crystal, symmetry, theory, predicted energy band gap [eV]
BBiNi, Ama2, ML-HSE06, 0.00
B18F16, P-1, ML-HSE06, 3.27
Tl3Sn14Bi3Ru6Pb3, Amm2, ML-HSE06, 0.00
Cl3CsMg, Pm-3m, ML-HSE06, 5.81
As4GeIn2Sn, I-42m, ML-HSE06 with spin-orbit coupling, 0.00
C11H11NO5Zn, P-1, ML-HSE06, 4.36
ZnBe13S15, P-6m2, ML-HSE06, 1.14
C2H7MnO8P, P21/c, ML-HSE06, 5.19
Ag2S4SrTi, I-42m, ML-evGW0, 1.96
AlPo2Rb, C2/c, ML-HSE06, 2.14
BiSe4V2, P3m1, ML-HSE06, 0.00
K2Pa2S6Zn, C2/m, ML-HSE06, 1.63
Br9C2La5, Pnma, ML-HSE06, 2.49
CLi3MgN3, P63/m, ML-HSE06, 3.87
ZnGa2Te2Se2, Pnma, ML-HSE06, 2.01
CoGeIn5Rb2S, I4/mcm, ML-HSE06, 0.00